A fitted model's guesses (not calculations).

Formula	Symmetry	Theory	Bulk resistivity at room temperature [μΩ·cm]
BiCu₈	Fm3̄m, no. 225	ML-PBEsol	9.1
C₂Tb₂Te	C2/c, no. 15	ML-PBEsol	69
Mn₅S₅Sc₆Y₉	Pnma, no. 62	ML-r2SCAN	214
In₂Ni₇Sb₉	P6₃/mmc, no. 194	ML-PBEsol + spin-orbit coupling	25.9
Ga₃Si₂Sr₃	Cmcm, no. 63	ML-r2SCAN	69
Ga₄Sr	I4/mmm, no. 139	ML-PBEsol	18.9
Y2IrPd3In2	C2	ML-r2SCAN	30.2
B₂Be	Cmcm, no. 63	ML-r2SCAN	8.7
CaLa₂Rh₂	P4/mbm, no. 127	ML-r2SCAN	80
Mg₃Si₂Sn₄	I4/mmm, no. 139	ML-PBEsol + spin-orbit coupling	21.5
ScZrCS	P-3m1	ML-r2SCAN	28.8
Cr₉Ge₂	R3, no. 146	ML-r2SCAN	124
CeN₂Y	P4/mmm, no. 123	ML-r2SCAN	29.0
As₂CuGa₂MnRu₂	R3m, no. 160	ML-r2SCAN	54
Li16GeSb7Pd8	F-43m	ML-r2SCAN	23.0
KS₄Ta₂	Pmmn, no. 59	ML-PBEsol	96
Lu₃OS₂	P3̄m1, no. 164	ML-r2SCAN	55
Ta3N2	Cm	ML-PBEsol	39.7
AlGe₄Ni₁₅	P4/mmm, no. 123	ML-PBEsol	46.4
S₂Te₃	I4/mmm, no. 139	ML-PBEsol	23.2
AlBN₂Sb₄Ti₄	Pm3̄m, no. 221	ML-r2SCAN	53
In5MgB4N4	R-3m	ML-PBEsol	14.3
Gd₈La₁₂Sb₁₅Se₅	P4/mmm, no. 123	ML-r2SCAN	43.2
InMo₂N₃	P6₃/mmc, no. 194	ML-r2SCAN	41.3
Y2Zr6N7	Fm-3m	ML-r2SCAN	34.8
AlIr₂Zr	P4/mmm, no. 123	ML-PBEsol + spin-orbit coupling	13.6
Sr3Zn3Ag6Pt2	P-3m1	ML-r2SCAN	16.3
AlHf₅N₅	R3m, no. 160	ML-r2SCAN	43.8
OVZr₃	Cmcm, no. 63	ML-r2SCAN	92
Fe3C-type Pt₃Si	-	ML-r2SCAN	36.0
Cu₅Sn₄	Imm2, no. 44	ML-r2SCAN	10.0
MnPd₃	Fm3̄m, no. 225	ML-r2SCAN	12.4